These calculated values have been blurred a little, so none is exact

compound; symmetry; system; theory; result
HfO2; Pca21; C_O–V_O pair, q = -2, polar orthorhombic; approximate r2SCAN; migration barrier (along [0 0 1]) 2.31 eV
4H-SiC; P63mc; P on Si's site next to vanadium (V, which isn't a vacancy) on Si's site; approximate HSE06; Eb (EF at the CBM, isolated defects minus complex) 0.62 eV